1. BaWO3F2 [Pm, no. 6]: ML-r2SCAN predicted band gap 4.01 eV
2. glassy 27.7La2O3·44PbO·14.2Al2O3·14.2TeO2: ML-r2SCAN with HSE06's shift (remark: a learned potential made the glass; this method failed a lab check) predicted Tauc gap 3.21 eV
3. glassy Nb9Ge28As12Se51: ML-HSE06 (remark: a learned potential made the glass) predicted gap without tail states 1.91 eV
4. β-(Al0.375Ga0.625)2O3/β-Al0.25In0.5Ga1.25O3 heterojunction, strained to β-AlIn0.25Ga0.75O3 (001): an ML model of a dielectric-dependent hybrid + SOC (remark: this method failed a lab check) hole barrier from the first layer into the second -0.27 eV
5. SrZr0.5Ti0.5O3/K0.5Na0.5SbO3 on GdScO3(001): an ML model of a dielectric-dependent hybrid + SOC (remark: this method failed a lab check) hole barrier from the first layer into the second 0.38 eV
6. In0.25Ga0.75As0.1875Sb0.8125/In0.25Al0.75As0.8125Sb0.1875 heterojunction, strained to InAs (001): ML-HSE06 + SOC (remark: this method failed a lab check) hole barrier from the first layer into the second 0.59 eV
7. Rh2Ga5 [C2/c, no. 15]: ML-r2SCAN plasma frequency 3.15 eV
8. Cs3Y(PO4)2 [P21, no. 4], Zr substitutional on Y: ML-DD-RSH-CAM (remark: further charges may be stable) transition level above valence band (0/-1) 8.19 eV